SrCa3Cu [P21/m] by ML-r²SCAN -> bulk modulus K 18.0 GPa
tetragonal CrGaHfMg3Ni4 [I-4m2] by ML-r²SCAN -> bulk modulus K 111 GPa
monoclinic H12MnN2O6P10 [C2/c] by ML-r2SCAN+rVV10 -> bulk modulus K 17.7 GPa
orthorhombic F6IrKNi [Imma] by ML-r2SCAN+U -> bulk modulus K 51.8 GPa
trigonal Ga2Si [P-31c] by ML-r²SCAN -> bulk modulus K 68 GPa
hexagonal C3Gd2N6 [P6/mmm] by ML-r²SCAN -> bulk modulus K 83 GPa
rhombohedral F8S [R-3] by ML-r2SCAN+rVV10 -> bulk modulus K 9.3 GPa
orthorhombic Cu4Ga4Sr3 [Immm] by ML-r²SCAN -> bulk modulus K 57 GPa
trigonal CoO6PtSb [P-31c] by ML-r2SCAN+U -> bulk modulus K 167 GPa
orthorhombic IrLa2NiSi4 [Amm2] by ML-r²SCAN -> bulk modulus K 120 GPa
tetragonal Ba4LiZn3 [I4/mmm] by ML-r²SCAN -> bulk modulus K 18.6 GPa
trigonal Al3Ca3O14SbSi2 [P321] by ML-r²SCAN -> bulk modulus K 116 GPa